# ML estimates for known or invented materials (not calculations)

ML-r2SCAN meta-GGA run on Ge(111) contacted by CuS2 finished: interfacial energy = -0.14 J/m2
ML-r2SCAN meta-GGA run on Co on ZnO(000-1) finished: interfacial energy = 2.28 J/m2
ML-r2SCAN meta-GGA run on WIr on InAlAs2(110) finished: interfacial energy = 1.23 J/m2
ML-r2SCAN meta-GGA run on CdS(0001) contacted by VPd3 finished: interfacial energy = 0.64 J/m2
ML-r2SCAN meta-GGA run on Ge(001) contacted by IrGe finished: interfacial energy = 0.88 J/m2
ML-r2SCAN meta-GGA run on CdS(0001) contacted by ZrTe3 finished: interfacial energy = 0.19 J/m2
ML-r2SCAN meta-GGA run on BP(001) contacted by FeCo2Si finished: interfacial energy = 2.37 J/m2
ML-r2SCAN meta-GGA run on GaP(110) contacted by YSn3 finished: interfacial energy = 0.29 J/m2
ML-r2SCAN meta-GGA run on Sr on Ga2AsSb(110) finished: interfacial energy = -2.41 J/m2
ML-r2SCAN meta-GGA run on Sc2Pt on Ge(001) finished: interfacial energy = -0.26 J/m2
ML-r2SCAN meta-GGA run on β-Ga2O3(-201) contacted by Pt2Ge finished: interfacial energy = 1.25 J/m2
ML-r2SCAN meta-GGA run on InAlAs2(110) contacted by NiSi finished: interfacial energy = 1.25 J/m2
ML-r2SCAN meta-GGA run on In2AsP(001) contacted by Lu3Si5 finished: interfacial energy = 0.09 J/m2
ML-r2SCAN meta-GGA run on AlGaN2(10-10) contacted by LaOs2 finished: interfacial energy = 0.61 J/m2
ML-r2SCAN meta-GGA run on PdTe2 on AlSb(001) finished: interfacial energy = 0.29 J/m2
ML-r2SCAN meta-GGA run on AlN(0001) contacted by PtTe finished: interfacial energy = 1.81 J/m2